Surrogate-model predictions

## MgAg(100) grown on BaSiF₆(11-20)
ML-predicted r2SCAN+rVV10 results
remark: this method failed a lab check: work of separation
interfacial work of separation: 0.56 J/m²

## Nb₃B₄(001) grown on SnO₂(101)
ML-predicted r2SCAN+rVV10 results
remark: this method failed a lab check: work of separation
interfacial work of separation: 3.96 J/m²